## monoclinic Ca<sub>3</sub>Fe<sub>2</sub>Ge<sub>4</sub>Pd<sub>4</sub>Au<sub>2</sub> (space group #12)
ML-r²SCAN results
cohesive energy E<sub>c</sub>: 4.17 eV atom⁻¹

## tetragonal LaSc<sub>2</sub>Co (space group #123)
ML-r²SCAN results
cohesive energy E<sub>c</sub>: 4.29 eV atom⁻¹

## Hf4Cd4NF (space group P-6m2)
ML-r²SCAN results
cohesive energy E<sub>c</sub>: 4.39 eV atom⁻¹

## orthorhombic SrCa<sub>2</sub>RhS<sub>5</sub> (space group #71)
ML-r²SCAN results
cohesive energy E<sub>c</sub>: 4.50 eV atom⁻¹

## orthorhombic Li<sub>3</sub>Al<sub>3</sub>BiAsTe<sub>2</sub>Br<sub>2</sub> (space group #25)
ML-r2SCAN+rVV10 results
cohesive energy E<sub>c</sub>: 3.35 eV atom⁻¹

## rhombohedral Y<sub>2</sub>Cu<sub>6</sub>SnB (space group #166)
ML-r²SCAN results
cohesive energy E<sub>c</sub>: 4.36 eV atom⁻¹

## trigonal La<sub>9</sub>Dy<sub>3</sub>Y<sub>3</sub>CrTe<sub>8</sub>C<sub>8</sub> (space group #156)
ML-r²SCAN results
cohesive energy E<sub>c</sub>: 5.61 eV atom⁻¹

## Ag2Cd2GaInTe3Se3 (space group P1)
ML-r²SCAN results
cohesive energy E<sub>c</sub>: 2.79 eV atom⁻¹